crystal & symmetry & method & isotopically pure average lattice thermal conductivity at room temperature (r2SCAN, BTE) [W m⁻¹ K⁻¹] \\
\hline
rhombohedral LuZnPO & R-3m & ML-r2SCAN & 7 \\